Estimates, from a fitted model

For each compound: ML-estimated Debye temperature [K]; ML-estimated thermal conductivity [W/(m K)]; ML-estimated bulk modulus K [gigapascals]; ML-estimated formation enthalpy [eV/atom]
MgNi3O 388 16.0 155 -0.82
YAlH12C4 381 2.77 19.6 -0.27
V2Se9 152 1.61 18.2 -0.39
Tb(RhB)2 318 26.5 176 -0.74
Mg3Zr5Si 342 6.1 83 -0.35
TaSi2I2 181 4.42 30.6 -0.40
TiMg2Co5B2 551 19.4 184 -0.33
Sn4Ni2O 248 19.4 98 -0.51
FeHf2N3 448 8.1 228 -1.44
HfSiNi2 353 10.8 179 -0.75
SmGaS 301 11.4 74 -1.56
triclinic C6Zr11SSi (P-1) 475 13.9 164 -1.04
Nb4GeSb2 316 7.5 127 -0.46
TlNi0.6Co1.4S2 (I4/mmm) 214 4.04 49.8 -0.39
ZnBr 158 3.25 18.8 -0.95
LaVFeO6 413 2.74 109 -2.63
Bi4P6H3Ru3O18 284 1.77 44.7 -1.70
YSi9Ni3 576 21.4 136 -0.41
cubic Cd2Si (Fm-3m) 271 10.5 63 0.03
YPt2Si 287 10.6 163 -1.15
TbAsSe 287 2.02 86 -1.60
YAl2Ir3 363 26.3 198 -0.88
CeIn4Pd2 229 20.9 90 -0.65
CeH2Rh3 333 20.4 166 -0.49